compound, symmetry, system, method, remark, result
FrK2Br3, P-3m1, -, ML-r2SCAN, -, r2SCAN band gap without spin-orbit coupling 4.74 eV
Y5Ru2Au, I4/mcm, -, ML-r2SCAN, -, opaque-surface solar absorptance α_sol 39.9 %
Ti8WSb2, Immm, -, ML-r2SCAN, -, opaque-surface solar absorptance α_sol 44.1 %
NaSc9Co3TcO5, I-4m2, -, ML-r2SCAN, -, root-mean-square Fermi velocity 2.30 ×10⁵ m/s
Sr4SbPO, I4mm, for T = 300 K, ML-r2SCAN, -, phonon frequency below which 50% of the heat is carried 39.9 cm⁻¹
Sb2O2S, R-3m, -, ML-r2SCAN+rVV10, -, specific heat c_v at 298 K 0.353 kJ/(kg K)
Rb2ZnB6O11, C2/c, for T = 300 K, ML-r2SCAN, -, thermal-conductivity-weighted median phonon group velocity 1.83 km/s
Sn(100) bonded to Sc2Si2O7(110), -, -, ML-r2SCAN+rVV10, this method failed a lab check, adhesion work (no more than twice the surface energy of the metal) 0.409 J/m2